Rough figures, taken from calculations and perturbed at random.

This section concerns a complex of an interstitial Cu atom and Si replacing Hf (Cu_i–Si_Hf) in monoclinic hafnium(IV) oxide, whose (+3/+2) triple donor level above the valence band in approximate DFT-r2SCAN is about 0.16 eV.
Result for the S-doped a-Pt0.50Si0.50/Si contact (sample 4, dopant on Si site 2 in plane 2, with 4 Si neighbors), approximate HSE06 with spin–orbit coupling level, segregation energy ΔE_seg vs. bulk: -1.87 eV.
The value we adopt for the approximate r²SCAN+rVV10 work of separation per unit area of the Pnma Ca2Ge (100)/P4/nmm BaHfN2 (001) interface is about 1.74 J/m^2.
Using approximate DFT-r2SCAN, we find that the energy of segregation per defect for a Σ7(123) grain boundary in Mo with its tight atom taken out, in a 2-fold cell is -1.68 eV.
